Estimated by a model fitted to DFT

SiGe, ordered as zinc blende (the real alloy is random), complex of substitutional Al on the Si sublattice and an extra, interstitial Ge atom
functional: ML-predicted HSE06
remark: shallow levels aren't counted
+1/-1 thermodynamic level below the CBM: 0.25 eV

bixbyite In2O3 (Ia-3), P at a site normally held by O as a nearest neighbour of Fe on the In sublattice
functional: ML-HSE06
remark: shallow levels aren't counted
depth of the 0/-1 level below the CBM: 0.07 eV